## Th2Pd5Au2Al (space group P4/mbm)
ML-DFT (r2SCAN) results
E_f: -0.8 eV/atom

## Nb4PtGe (space group I422, No. 97)
ML-r2SCAN, quasi-harmonic to first order results
mean linear thermal expansion coefficient at 300 K from r2SCAN: 7 ppm/K

## Ca2CoTaO6 (space group P6322, No. 182), (0001) surface plane
ML-r2SCAN+U results
ionization potential: 4.4 eV

## amorphous GeSeS (atomic ratio Ge:Se:S = 30:33:37)
ML-DFT (r2SCAN) results
remark: a learned potential made the glass
ε(0): 6.6

## crystalline Mo3CdC4 on top of amorphous HfO2
ML-DFT (r2SCAN) results
remark: a learned potential made the glass; this method failed a lab check
effective work function (EWF): 4.2 eV

## La2IrRuGd (space group P4/mmm, No. 123)
ML-DFT (r2SCAN) results
incompressibility: 76 GPa

## La2Mo3O12 (space group C2/c, No. 15)
ML-DFT (r2SCAN) results
electronic contribution to the dielectric constant from r2SCAN: 3.8

## K3La2Cd4As3Se4 (space group P-1, No. 2)
ML-DFT (r2SCAN) results
electronic contribution to the dielectric constant: 7.1

## MgGeSb2 (space group Pna21, No. 33), (120) surface plane
ML-r2SCAN+rVV10 results
ionization potential: 4.8 eV

## WSe2 monolayer/Ag (111)
ML-r2SCAN+rVV10 with HSE06 band edges results
remark: this method failed a lab check
ΦBn: 0.5 eV

## MnAl3C4 (space group Amm2)
ML-DFT (r2SCAN) results
electronic contribution to the dielectric constant from r2SCAN: 10

## La7Pt2Ge2 (space group Imm2, No. 44)
ML-DFT (r2SCAN) results
plasma frequency ωp: 1.6 eV

## amorphous Hf30.3Y3.3La3.3O47.9N15.1
ML-r2SCAN+rVV10 results
remark: a learned potential made the glass
Young's modulus (Y): 142 GPa

## SrSnS2 (space group Pmc21)
ML-r2SCAN+rVV10 results
E_f: -1.5 eV/atom

## amorphous Si14.5Ca10.3B8.8Hf4.6O61.8
ML-r2SCAN+rVV10 results
remark: a learned potential made the glass
Young's modulus (Y): 69 GPa

## Sc2Ti2SbAs (space group I4mm), (110) surface
ML-DFT (r2SCAN) results
electron work function: 3.5 eV